None of the values below was calculated or measured; each is a machine-learned estimate of what the named method would yield. Some random noise has been added.

The ML-predicted r²SCAN value of the interfacial dopant segregation energy for Se on a host lattice site at an interface site in the ZrGe/Ge(001) stack (remark: an idealized interface) is about -2.7 eV.
If ML-predicted r²SCAN is used for the Mo_i defect at the interface that SiGe(001) forms with V$_3$Ge (remark: an idealized interface), the resulting segregation energy (final minus initial energy as the dopant leaves the semiconductor interior for the best interface site) is -2.5 eV.
For the bulk-to-interface segregation energy of an interface between PdGa$_5$ and Si(110) containing Be on a host lattice site (remark: an idealized interface), ML-predicted r²SCAN yields about -1.71 eV.
Our ML-predicted r²SCAN estimate of the segregation energy per atom (most stable interface position minus a position inside the semiconductor) for the In_Si substitutional defect at the Si(110) face beneath a layer of Pt$_2$Si (remark: an idealized interface) is about -1.5 eV.
Q: What is the ML-predicted r²SCAN bulk-to-interface segregation energy for substitutional C at the boundary between Si(111) and a film of NbAl$_3$ (D022) (remark: an idealized interface)? A: -0.62 eV.
